Output of a DFT surrogate for possibly hypothetical materials (not first-principles results):

ML-HSE06+SOC run on Al0.3125Ga0.6875As0.3125Sb0.6875/In0.125Al0.8125Ga0.0625As interface on In0.3125Ga0.6875Sb(001) (remark: this method failed a lab check) finished: hole barrier from the first layer into the second = 0.5 eV
ML-r²SCAN+rVV10 run on Pb(110)–1L BiOCl interface finished: unrelaxed work of separation = 0.3 J/m²